Estimated by a model fitted to DFT

SiGe, ordered as zinc blende (the real alloy is random), 1NN complex of Re occupying one Si site with B substituting for Si
functional: estimated HSE06
remark: shallow levels aren't counted
0/-1 charge-state transition energy above the VBM: 0.84 eV

β-Ga2O3, O-site C with an adjacent O vacancy [-2]
functional: ML-HSE06
migration barrier: 3.66 eV